All results below come from a machine-learned surrogate that estimates what the named method would give; none is a calculation or measurement. Some random noise has been added.

Our ML-estimated r2SCAN estimate of the dopant segregation energy (positive if the dopant prefers the semiconductor interior to every interface site) for a single O interstitial in the interfacial region of Zr3Cu4Si2 (relaxed from COD 1539121)/Si(110) (remark: an idealized interface) is -1.1 eV.
For a single Pd atom replacing Ge as a nearest neighbour of one F atom in an interstitial position in Ge (remark: all defects neutral), the ML-estimated HSE06 pair binding energy is 1.0 eV.
In ML-estimated HSE06, the pairing energy (isolated neutral defects minus neutral pair, positive if bound) associated with Ba on the Ge sublattice and the Sc_i defect side by side in SiGe (F-43m) is about 2.57 eV.
The ML-estimated HSE06 functional places the capture energy (drop in energy on adding one neutral interstitial to the neutral cluster) for Zr at an interstitial site trapped by the Ge4V complex in silicon at 3.0 eV.
The interstitial-to-cluster binding energy for the complex formed when the Cr_i defect joins the vacancy-dopant cluster C3V in silicon (remark: all defects neutral), according to ML-estimated HSE06, is about 3.10 eV.
For a system consisting of interstitial Cr at the junction of amorphous Ho2Si2O7 and Si(001) (remark: an idealized interface; a learned potential made the glass), the ML-estimated r2SCAN interfacial segregation energy is -2.20 eV.
Our ML-estimated HSE06 estimate of the binding energy (neutral pair relative to its separate neutral parts, positive if bound) for O occupying one Se site adjacent to Sb at a site normally held by Se in ZnSe (F-43m) is about 0.4 eV.
With ML-estimated HSE06, the neutral-interstitial binding energy for a vacancy decorated with three Se on adjacent substitutional sites in silicon with interstitial Ru attached is about 1.09 eV.
What does ML-estimated r2SCAN give for the relaxed work of separation of the Os(0001)/Co2Si-type Ni2Si(210) interface after the addition of Zr impurities at 5.6e14 cm⁻² (remark: not checked against measurements)? about 3.08 J/m².
Going by ML-estimated r2SCAN, the segregation energy for the Co_i defect at the interface that Si(110) forms with Mo2C (ζ-Fe2N type) (remark: an idealized interface) should be -2.19 eV.
